Surrogate-model predictions for known or invented materials (not simulated directly).

ML-r2SCAN+rVV10 shifted to the HSE06 gap run on Bi2BaO4 (space group C2/m) finished: Abbe value = 19.9
ML-r2SCAN+U shifted to the HSE06 gap run on Sr2Sn3O9 (space group P1) finished: Abbe value = 33.6
ML-r2SCAN+rVV10 shifted to the HSE06 gap run on Zn5H26C14N5 (space group P-1) finished: Abbe value = 29.9
ML-r2SCAN shifted to the HSE06 gap run on FrGeIO6 (space group R3m) finished: Abbe value = 36.9
ML-r2SCAN+rVV10 shifted to the HSE06 gap run on BeF6 (space group P-1) finished: Abbe value = 32.6
ML-r2SCAN+rVV10 shifted to the HSE06 gap run on H2S (space group Cmc21) finished: Abbe value = 33.3
ML-r2SCAN shifted to the HSE06 gap run on RbSr2TaO5 (space group Immm) finished: Abbe value = 37.8
ML-r2SCAN shifted to the HSE06 gap run on Al2Mo3O12 (space group Pbcn) finished: Abbe value = 30.4
ML-r2SCAN shifted to the HSE06 gap run on K3CoH6 (space group Pnma) finished: Abbe value = 31.3
ML-r2SCAN+rVV10 shifted to the HSE06 gap run on NaLiUCl6 (space group P-31c) finished: Abbe value = 35.4
ML-r2SCAN shifted to the HSE06 gap run on Bi2ZnO4 (space group P4_2/mbc) finished: Abbe value = 19.0
ML-r2SCAN shifted to the HSE06 gap run on TlAsHS3 (space group P21) finished: Abbe value = 8.7
ML-r2SCAN shifted to the HSE06 gap+SOC run on La4Pd3S12 (space group Pc) finished: Abbe value = 7.7
ML-r2SCAN+rVV10 shifted to the HSE06 gap run on C12H30Cu2N2NiO6 (space group P-1) finished: Abbe value = 51.7
ML-r2SCAN+rVV10 shifted to the HSE06 gap run on Rb4Mo2P2PdSe14 (space group Cm) finished: Abbe value = 6.11
ML-r2SCAN shifted to the HSE06 gap+SOC run on K2Pb(SO3)2 (space group R-3m) finished: Abbe value = 29.5
ML-r2SCAN+U shifted to the HSE06 gap run on Co3Al2Bi3O12 (space group Ia-3d) finished: Abbe value = 10.0
ML-r2SCAN+rVV10 shifted to the HSE06 gap run on Na6Pd2PtBr18 (space group P4_2/m) finished: Abbe value = 4.88
ML-r2SCAN+U shifted to the HSE06 gap run on CsBiOF4 (space group P-4) finished: Abbe value = 29.7
ML-r2SCAN shifted to the HSE06 gap run on MgSb2O2(GaO4)2 (space group P1) finished: Abbe value = 36.8
ML-r2SCAN shifted to the HSE06 gap run on SrLaCuO3 (space group Cmcm) finished: Abbe value = 22.7
ML-r2SCAN shifted to the HSE06 gap+SOC run on Rb3BaBr5 (space group P4_1) finished: Abbe value = 35.6
ML-r2SCAN shifted to the HSE06 gap run on MgSiO3 (space group Cmcm) finished: Abbe value = 89
ML-r2SCAN shifted to the HSE06 gap+SOC run on Cs2CaI2Cl2 (space group I4/mmm) finished: Abbe value = 29.9
ML-r2SCAN+rVV10 shifted to the HSE06 gap run on Li2RbBr3 (space group C2/c) finished: Abbe value = 38.8
ML-r2SCAN+U shifted to the HSE06 gap run on Rb3CoO4 (space group Imm2) finished: Abbe value = 9.6
ML-r2SCAN shifted to the HSE06 gap+SOC run on YLa(PO4)2 (space group I-4m2) finished: Abbe value = 71
ML-r2SCAN shifted to the HSE06 gap run on ordered Ba1.5Sr0.5CaMoO6 (space group P-4m2) finished: Abbe value = 17.9
ML-r2SCAN shifted to the HSE06 gap run on Y4ZnCdO8 (space group Cmce) finished: Abbe value = 37.5
ML-r2SCAN shifted to the HSE06 gap run on RaBa(CO3)2 (space group R-3m) finished: Abbe value = 63
ML-r2SCAN+rVV10 shifted to the HSE06 gap run on C8H14Nb2O7 (space group P-1) finished: Abbe value = 29.5
ML-r2SCAN shifted to the HSE06 gap+SOC run on PbBrF (space group P4/nmm) finished: Abbe value = 15.1